# Learned estimates of DFT results (not first-principles results)

Sr2In2O5 (Pnma), (100) surface by ML-r²SCAN => ionization potential 5.41 eV
In2GeSe4 (I222, orthorhombic), Ge-site Al (Al_Ge) by ML-HSE06 (remark: further charges may be stable) => transition level above valence band (0/-1) 0.94 eV
LaYGe2 (Amm2, orthorhombic) by ML-r²SCAN (remark: without LO-TO splitting) => top optical phonon 196 cm⁻¹
YRu2RhGa4 (R-3m, rhombohedral) by ML-r²SCAN => plasma frequency 4.01 eV
fcc Rh, dilute S dopant by ML-r²SCAN => heat of solution from its element 1.07 eV
junction between β-Al0.5Ga1.5O3 and β-Al1.25Ga0.75O3 on β-Al0.75Ga1.25O3(010) by an ML model of a dielectric-dependent hybrid+SOC (remark: this method failed a lab check) => electron barrier from the first layer into the second 0.85 eV
junction between β-AlIn0.5Ga0.5O3 and β-Al2O3 on β-AlGaO3(−201) by an ML model of a dielectric-dependent hybrid+SOC (remark: this method failed a lab check) => hole barrier from the first layer into the second 0.80 eV
RbLiO (Pnma, orthorhombic), Li-site Mg (Mg_Li) by ML-r²SCAN with HSE06 band edges (remark: further charges may be stable) => transition level above valence band (+1/0) 3.78 eV
a-S0.46Ge0.34Se0.08Si0.06Sb0.06 by ML-HSE06 (remark: a learned potential made the glass) => predicted gap without tail states 2.25 eV
DyRuSi2 (Pbcm, orthorhombic) by ML-r²SCAN => plasma frequency 2.92 eV
Sr3IrNi2 (I4/mmm, tetragonal) by ML-r²SCAN+rVV10 => predicted band gap 0.00 eV
W3MoS2Se6 (R3m) by ML-r²SCAN+rVV10 => energy of formation -0.73 eV per atom
Pb(001) on KBr(110) (rock salt structure) by ML-r²SCAN+rVV10 with HSE06 band edges => electron barrier 2.45 eV
P21/c Ba3P14(010) on Pnma Mg2SiO4(100) by ML-r²SCAN+rVV10 with HSE06 band edges => valence offset (film less substrate) 1.84 eV
ML WSSe (Se side down)/ZrC(100) interface by ML-r²SCAN+rVV10 with HSE06 band edges (remark: this method failed a lab check) => electron barrier 0.66 eV
CuNaO2 (R-3m, rhombohedral), (10-17) surface, from the bulk band edges by ML-HSE06 => ionization potential 5.72 eV